ML-r²SCAN gives the a-ZrO2–BaW interface, with 7 interfacial O atoms per nm² (remark: a learned potential made the glass) a unrelaxed work of separation of 2.67 J/m².
ML-r²SCAN predicts that the a-Al2O3–Pd3Cu interface (remark: a learned potential made the glass) has a unrelaxed work of separation of 1.13 J/m².
ML-r²SCAN predicts that the a-SiO2–crystalline NbMoC2 interface (remark: a learned potential made the glass) has a unrelaxed work of separation of 0.65 J/m².
ML-r²SCAN gives Tc3Rh on amorphous Al2O3 with 2 O/nm² between them (remark: a learned potential made the glass) a unrelaxed work of separation of 1.89 J/m².
ML-r²SCAN gives the a-ZrO2–CrSc interface (remark: a learned potential made the glass) a unrelaxed work of separation of 4.48 J/m².
ML-r²SCAN gives the a-ZrO2–Ta3Ca interface, with 2 interfacial O atoms per nm² (remark: a learned potential made the glass) a unrelaxed work of separation of 3.36 J/m².
ML-r²SCAN predicts that Sr3W on amorphous Al2O3 (remark: a learned potential made the glass) has a unrelaxed work of separation of 2.55 J/m².
ML-r²SCAN predicts that the a-HfSiO4–Ru3Fe interface, with 7 interfacial O atoms per nm² (remark: a learned potential made the glass) has a unrelaxed work of separation of 1.05 J/m².
ML-r²SCAN gives the a-HfSiO4–crystalline VW interface (remark: a learned potential made the glass) a unrelaxed work of separation of 2.25 J/m².
ML-r²SCAN gives the a-ZrO2–Bi3Nb interface (remark: a learned potential made the glass) a unrelaxed work of separation of 0.24 J/m².
ML-r²SCAN gives the a-ZrO2–Fe3Al interface (remark: a learned potential made the glass) a unrelaxed work of separation of 2.31 J/m².
ML-r²SCAN predicts that the a-HfO2–Ta3Lu interface (remark: a learned potential made the glass) has a unrelaxed work of separation of 3.58 J/m².